{"formula": "Rb2NpO2Cl4", "sg": "C2/m", "xc": "ML-r2SCAN+rVV10", "electron density of states mass [m_e]": 13.7}
{"formula": "Fr3LuF6", "sg": "I4/m", "xc": "ML-r2SCAN", "electron density of states mass [m_e]": 0.43}
{"formula": "tetragonal Al1 Ca1 F10 Na5", "sg": "P-4m2", "xc": "ML-r2SCAN", "electron density of states mass [m_e]": 0.61}
{"formula": "monoclinic Br1 La1 Mn1 S2", "sg": "C2/m", "xc": "ML-r2SCAN+rVV10", "electron density of states mass [m_e]": 2.12}
{"formula": "monoclinic C16H16Se2", "sg": "P2_1/c", "xc": "ML-r2SCAN+rVV10", "electron density of states mass [m_e]": 4.2}
{"formula": "ThCaPN", "sg": "R-3m", "xc": "ML-r2SCAN", "electron density of states mass [m_e]": 1.47}
{"formula": "trigonal ordered Cs0.5Na1.5SrCl4", "sg": "P-31m", "xc": "ML-r2SCAN+rVV10", "electron density of states mass [m_e]": 0.46}
{"formula": "monoclinic C4H10ClNO3", "sg": "P2_1", "xc": "ML-r2SCAN", "electron density of states mass [m_e]": 5.1}
{"formula": "C20H22CoN12O4", "sg": "P-1", "xc": "ML-r2SCAN+rVV10", "electron density of states mass [m_e]": 10.8}
{"formula": "Zn2GeSeO6", "sg": "R-3m", "xc": "ML-r2SCAN+U", "electron density of states mass [m_e]": 0.77}
{"formula": "SrGa2As2", "sg": "P63/mmc", "xc": "ML-r2SCAN", "electron density of states mass [m_e]": 0.150}
{"formula": "DyAl3Cl12", "sg": "P3112", "xc": "ML-r2SCAN+rVV10", "electron density of states mass [m_e]": 19.9}